Machine-learning estimates, not calculations

crystal; functional; remark; W_sep [J/m^2]
I4/m Ti4O5(100) on R-3 ZnSnF6(11-20); ML-r2SCAN+rVV10; this method failed a lab check: work of separation; 2.8
R-3 CaSnO3(0001) on Fm-3m K2Se(111); ML-r2SCAN+rVV10; -; 1.2
Pm-3m Sc3InN(110) on Pbam Ru5Si3(110); ML-r2SCAN+rVV10; -; 3.3
orthorhombic TlI(010) on an orthorhombic GeSe(100) substrate; ML-r2SCAN+rVV10; -; 0.4
tetragonal Ta2Se(001) on a tetragonal AgGaSe2(110) substrate; ML-r2SCAN+rVV10; this method failed a lab check: work of separation; 0.4
cubic Ca(100) on a rutile RuO2(110) substrate; ML-r2SCAN+rVV10; -; 3.6
bcc K(110) on an orthorhombic Gd3NbO7(100) substrate; ML-r2SCAN+rVV10; this method failed a lab check: work of separation; 1.5
P63/mmc Ti2GaC(0001) on R-3m Sr2NI(10-14); ML-r2SCAN+rVV10; this method failed a lab check: work of separation; 1